Rough figures, taken from calculations and perturbed at random

α-Al2O3 in R-3c, N on O's site next to a vacancy of Al; approximate HSE06 (remark: N_O–v_Al can rearrange into a lower defect); transition level above valence band (-1/-3): 3.17 eV
monoclinic HfO2 in P21/c, Sn at a Hf site paired with a Cu_i interstitial; approximate HSE06; transition level above valence band (+3/+2): 1.15 eV